Throughout this document, values are a machine-learned model's estimates of what the named functional would produce, not calculations or measurements. Some random noise has been added.

For a layer of CuAu(101) on a substrate of Ti-terminated TiB₂(0001) with magnesium at an areal density of 4.2 nm^-2 sandwiched between them (remark: this method has passed no lab check, and failed one on pairs that react), the separation energy per unit area (after relaxation, impurity kept on the side that minimizes the energy) expected from ML-estimated r2SCAN+rVV10 is 3.8 J m-2.
ML-estimated r²SCAN predicts the best-site segregation energy for an interface between Be and Si(110) containing one sulfur atom in place of a host Si atom (remark: an idealized interface) to be -2.4 eV.
The incremental interstitial binding energy that ML-estimated HSE06 assigns to the platinum interstitial added to a vacant site bordered by four Sb in substitutional positions in Si (remark: all defects neutral) is about 1.40 eV.
At the ML-estimated HSE06 level, the pair binding energy (neutral defects, energy cost of separating the pair) for interstitial Co next to interstitial Hf in zinc-blende SiGe (F-43m, an ordered alloy) is about 1.7 eV.
Question: For the defect in Si-I made by adding an extra hafnium atom between lattice sites to a dopant-vacancy complex of composition Mg4V, what is the incremental binding energy (separate cluster and interstitial minus the combined complex, all neutral) in ML-estimated HSE06? Answer: about 2.61 eV.
Result for the Nb(110)/YB-terminated YB₂(11-21) boundary decorated with nitrogen at 0.83 monolayer coverage (remark: this method has passed no lab check, and failed one on pairs that react), ML-estimated r2SCAN+rVV10 level, film-substrate work of separation (including relaxation, with the impurity remaining on the surface where it is more stable): 2.9 J m-2.
Within ML-estimated r²SCAN, the bulk-to-interface transfer energy (dopant energy at the best interface site minus that in the semiconductor) for interstitial hydrogen at the interface between Mo₃Ge and Ge(111) (remark: an idealized interface) comes to -1.2 eV.
Going by ML-estimated HSE06, the complex binding energy for neutral pair from neutral constituents (positive means attraction) for Pt on Ge's site next to Sr on Ge's site in zinc-blende SiGe (F-43m, an ordered alloy) should be 1.0 eV.
ML-estimated HSE06 | a magnesium–palladium defect pair (Mg_Hf–Pd_i) in monoclinic hafnium dioxide | binding energy (positive if they attract) (between neutral defects) | about 5.9 eV
According to ML-estimated HSE06, the pairing energy (isolated defects minus complex) for neutral defects for an Y–Cu defect pair (Y<sub>Ge</sub>–Cu<sub>i</sub>) in zincblende SiGe (ordered alloy) equals 2.3 eV.
Q: What is the ML-estimated HSE06 pairing energy (isolated defects minus complex) for neutral pair from neutral constituents for an iron–zirconium defect pair (Fe_{Mg}–Zr_{Mg}) in MgO? A: 2.0 eV.
ML-estimated HSE06 | the vacancy-centred Te2InV cluster in Si-I (remark: all defects neutral) | total vacancy-dopant binding energy | 7.71 eV
The predicted segregation energy (minimum dopant energy over interface sites minus its energy within the semiconductor) for interstitial tantalum at the plane of contact between ErAu and Si(111) (remark: an idealized interface), using ML-estimated r²SCAN, is about -1.53 eV.
Here the relaxed separation energy per unit area for NiAl(110) on Y-terminated YB₂(11-21) with 1.3e15 atoms/cm² of chlorine between them (remark: not checked against measurements) is given by ML-estimated r²SCAN as 0.2 J m-2.
